| Formula | Space group | Method | Result |
|---|---|---|---|
| monoclinic Bi₂Sr₆PN | P2₁/c | ML-r²SCAN+rVV10 | transverse sound speed 2.15 km/s |
| trigonal cerium beryllium bromide CeBeBr₆ | P-31m | ML-r²SCAN+U+rVV10 shifted to the HSE06 gap | onset of direct absorption at 1 per μm 2.32 eV |
| orthorhombic europium indium nickel antimonide Eu₄In₃Ni₄Sb | Pnma | ML-r²SCAN+U | magnon bandwidth 6.7 meV |
| orthorhombic scandium iridium aluminum boride Sc₂Ir₅AlB₂ | Cmmm | ML-r²SCAN | density 13.6 g/cm³ |
| Nb7In | Im-3m | ML-r²SCAN | Debye temperature 291 K |
| cubic Tb-Sc-Ir-Ni compound Tb₂Sc₆IrNi | Fm-3m | ML-r²SCAN | elastic constant (C44) 24.6 GPa |
| tetragonal Y-V-Ru compound YV₂Ru₃ | P4/mmm | ML-r²SCAN | mean interband ε2 from 800 to 2500 nm 45.3 |
| Na2Ag3Ge2Au3 | Pa-3 | ML-r²SCAN | density 9.4 g/cm³ |